# Properties predicted by machine learning for known or invented materials (not first-principles results)

formula	theory	energy per unit interface area [J/m²]
Ni<sub>4</sub>B<sub>3</sub>/InGaP<sub>2</sub>(110) contact	ML-DFT (r2SCAN)	1.08
MgRh/BAs(110) contact	ML-DFT (r2SCAN)	0.58
ScSb/AlAs(001) contact	ML-DFT (r2SCAN)	0.53
In/AlSb(001) contact	ML-DFT (r2SCAN)	0.25
ScGe/CdSe(0001) contact	ML-DFT (r2SCAN)	-1.27
Ta2C on GaAs(001)	ML-DFT (r2SCAN)	1.24
Be/InAlAs<sub>2</sub>(001) contact	ML-DFT (r2SCAN)	1.58
Er<sub>3</sub>Si<sub>5</sub>/AlGaSb<sub>2</sub>(110) contact	ML-DFT (r2SCAN)	0.22
EuSi<sub>2</sub>/Si(111) contact	ML-DFT (r2SCAN)	0.70
Rh<sub>2</sub>P/O-terminated diamond(110) contact	ML-DFT (r2SCAN)	1.10
HfSi<sub>2</sub>/InGaAs<sub>2</sub>(110) contact	ML-DFT (r2SCAN)	0.55
Zr<sub>5</sub>Si<sub>3</sub>/AlAs(001) contact	ML-DFT (r2SCAN)	0.51
VSb<sub>2</sub>/N-terminated diamond(100) contact	ML-DFT (r2SCAN)	3.26
Hf<sub>2</sub>Pd/InAlP<sub>2</sub>(001) contact	ML-DFT (r2SCAN)	-0.07
PdAs<sub>2</sub>/ZnO(000-1) contact	ML-DFT (r2SCAN)	1.46
NiSi/AlAs(110) contact	ML-DFT (r2SCAN)	1.42